This document contains no calculations or measurements, only machine-learned estimates of what each named method would give. Some random noise has been added.

Within estimated r2SCAN, the minimum segregation energy (interface minus semiconductor interior, at the most favourable site) for substitutional Al at the interface of ErSi on Si(110) (remark: an idealized interface) comes to -0.90 eV.
For reference, the estimated r2SCAN segregation energy (dopant energy at the best interface site minus that inside the semiconductor) for the NbS (relaxed from COD 1539266)/Si(001) interface with a single N interstitial (remark: an idealized interface) is -1.99 eV.
Based on estimated r2SCAN, the interface segregation energy (lowest-energy interface site minus semiconductor bulk site) for the Cr interstitial at the interface of ScSi on Ge(110) (remark: an idealized interface) is estimated at -2.7 eV.
Within the estimated r2SCAN approximation, the segregation energy (energy change on moving the dopant from inside the semiconductor to its most stable interface site) for an extra Au atom between lattice sites at an interface site in the Cu3Se2/Si(001) stack (remark: an idealized interface) takes the value about -1.8 eV.
